Machine-learning estimates for possibly hypothetical materials.

FeNi4Rh4 (space group I4/mmm), (001) surface
functional: ML-DFT-r2SCAN
workfunction: 4.64 eV